AuRhAg2S2O10 (space group #2) was studied in ML-r2SCAN, where its enthalpy of formation equals -0.92 eV atom⁻¹.
Within ML-r2SCAN+rVV10, P-3m1 Ag2F(10-10) on P-3m1 Pr2O2Se(0001) (remark: this method failed a lab check) is found to have a work of separation per unit area of 1.33 J m-2.
A substitutional Al impurity at the Mg site (Al(Mg)) in melilite-type MgBa2Si2O7 was studied in ML-r2SCAN with HSE06 band edges (remark: further charges may be stable), where its (+/0) thermodynamic transition level above the valence band edge equals 5.95 eV.
Within ML-r2SCAN+rVV10, amorphous Ge33S21Se46 (remark: a learned potential made the glass) is found to have a modulus of elasticity of 16.6 GPa.
Within ML-r2SCAN+rVV10, the (210) surface of LaTaO4 (space group P21/c) is found to have a surface energy per unit area of 1.15 J m-2.
ordered Hf0.4Zr0.6TaCN (space group #160) was studied in ML-PBEsol, where its K0 equals 303 GPa.
Within ML-r2SCAN+rVV10 with HSE06 band edges, Pb(111)/rock salt-structured LiF(110) is found to have an n-SBH of 5.95 eV.
SrFe2I6 (space group R-3m) was studied in ML-r2SCAN+rVV10, where its enthalpy of formation equals -0.86 eV atom⁻¹.